Mo alloyed with I (T = 900 K); ML-r²SCAN; free energy of segregation to grain boundaries: -1.7 eV
Ti in Rh at 900 K; ML-r²SCAN; free energy of segregation to grain boundaries: -0.1 eV